Q: What does ML-r²SCAN give for the (141) surface of FeNb2Lu4 (Immm)?
A: The vacuum work function is 3.23 eV.

Task: estimate the ML-r²SCAN result for the (210) face of Mg3Ge2 (P4/mbm).
Answer: vacuum work function 3.95 eV

Q: What does ML-RPBE give for the (1-21) face of Ga2Pd13 (P-1)?
A: The vacuum work function is 4.89 eV.

Q: What does ML-r²SCAN give for the (100) face of AlGa2CuY (I-4m2)?
A: The vacuum work function is 4.23 eV.